These calculated values have been blurred a little, so none is exact

{"compound": "SiGe", "space_group": "F-43m", "system": "Cu_i [+1], ordered zinc-blende", "method": "approximate r2SCAN", "remark": "The lowest form's or the saddle's largest moves, in the smaller cell and then in HSE06, add up to over 0.8 Å, so HSE06's value is less sure", "migration barrier (in all three dimensions) [eV]": 0.07}
{"compound": "monoclinic Ga2O3", "system": "Ti on the Ga sublattice immediately neighbouring substitutional Li on the Ga site", "method": "approximate HSE06", "binding energy of the complex formed via Li_Ga(+1) + Ti_Ga(+1) → Li_Ga–Ti_Ga(+2) [eV]": 0.12}
{"compound": "monoclinic ZrO2", "system": "Zr vacancy directly beside Ge occupying one Zr site", "method": "approximate HSE06", "remark": "the host may rearrange around Ge_Zr–v_Zr(0); the host may rearrange around v_Zr(0); v_Zr can rearrange into a lower defect", "binding energy with the Fermi level at the host's own trapped hole's level [eV]": 0.03}
{"compound": "WS2", "system": "0 state of Pd(i), bulk 2H", "method": "approximate r2SCAN", "long-range migration barrier (within the (0 0 1) plane) [eV]": 0.83}
{"compound": "hafnon, HfSiO4", "system": "1NN complex of a vacant O site with the O monovacancy", "method": "approximate HSE06", "fixed-charge binding energy for v_O(+2) + v_O(+2) → v_O–v_O(+4) [eV]": 0.89}
{"compound": "cubic Y2O3", "system": "Ca on Y's site next to a vacancy of O", "method": "approximate HSE06", "thermodynamic charge transition level (+1/0) from the valence band [eV]": 3.33}
{"compound": "GaN", "space_group": "P63mc", "system": "Fe_Ga bound to a nearest-neighbour Ga vacancy carrying total charge -3, wurtzite, unpaired electrons: 5", "method": "approximate r2SCAN", "rate-limiting migration barrier (within the (0 0 1) plane) [eV]": 2.36}
{"compound": "monoclinic HfO2", "system": "single Ba atom replacing Hf and the Si_Hf substitutional defect on neighbouring sites", "method": "approximate HSE06", "remark": "the host may rearrange around Ba_Hf–Si_Hf(0)", "thermodynamic 0/-2 level above the valence band [eV]": 1.98}
{"compound": "wurtzite AlN", "system": "complex of a single Y atom replacing Al and an extra H atom between lattice sites at nearest-neighbour separation", "method": "approximate HSE06", "pair binding energy for a Fermi level at the valence band's top [eV]": 0.82}
{"compound": "bixbyite In2O3", "system": "Mg_In substitutional defect adjacent to interstitial F", "method": "approximate HSE06", "remark": "Mg_In–F_i(0) can rearrange into a lower defect; Mg_In–F_i can rearrange into a lower defect; F_i can rearrange into a lower defect", "binding energy, neutral complex from neutral partners [eV]": 0.26}
{"compound": "diamond", "system": "Si_C-Si_C complex", "method": "approximate HSE06", "binding energy (positive if they attract) (Si_C(0) + Si_C(0) → Si_C–Si_C(0)) [eV]": -3.15}
{"compound": "anatase (TiO2)", "system": "N at a site normally held by O as a nearest neighbour of Mg occupying one Ti site", "method": "approximate HSE06", "E(0/-3) − E_VBM [eV]": 2.2}
{"compound": "2H-MoS2", "system": "V_Mo vacancy paired with a vacant Mo site", "method": "approximate HSE06", "remark": "v_Mo–v_Mo(-3) may not be converged; v_Mo–v_Mo can rearrange into a lower defect", "thermodynamic charge transition level (-2/-3) from the valence band [eV]": 1.1}
{"compound": "Al2O3", "space_group": "C2/m", "system": "Li atom at an interstitial site in charge state +1, θ-phase", "method": "approximate r2SCAN", "energy barrier for diffusion (excluding formation) (along [0 1 0]) [eV]": 0.71}
{"compound": "4H-SiC", "system": "F_i interstitial beside Sc replacing a Si atom", "method": "approximate HSE06", "(+1/0) level measured from the valence band maximum [eV]": 0.28}
{"compound": "ZnTe", "system": "Fe(i) in charge state +1, zinc-blende, unpaired electrons: 3", "method": "approximate r2SCAN", "remark": "The search reached its limit of time before it had tried every likely hop, so a lower path is likelier than usual", "diffusion barrier (in all three dimensions) [eV]": 0.48}